Machine-learning estimates, not calculations

Formula  Functional  Remark  W_sep [J/m²]
P63/mmc Sr(10-10) on top of P-421m AgYTe2(001)  surrogate r2SCAN+rVV10  this method failed a lab check: work of separation  0.8
Pm-3m CsCl(110) on top of Fm-3m Mg2Sn(111)  surrogate r2SCAN+rVV10  -  0.5